compound; space group; method; remark; estimated least direct gap with spin-orbit coupling [eV]
GeBN2Cl; Pca21; ML-r2SCAN+rVV10; -; 4.04
triclinic C₂₁H₃₆O₈; P1, no. 1; ML-r2SCAN+rVV10; -; 5.10
monoclinic W(BO₃)₂; C2/m, no. 12; ML-r2SCAN+rVV10; -; 2.35
tetragonal TlNdNa₂S₃; P4/mmm, no. 123; ML-r²SCAN; 4f levels left out; 2.06
triclinic ZnS₂O₆·6H₂O; P1̄, no. 2; ML-HSE06; -; 7.12
monoclinic Y₂Ni₂BiSb; Pm, no. 6; ML-r²SCAN; -; 0.54
monoclinic KThTe₂Br; P2₁/m, no. 11; ML-HSE06; -; 2.38
orthorhombic Rb₂PbF₄; Pbam, no. 55; ML-HSE06; -; 5.05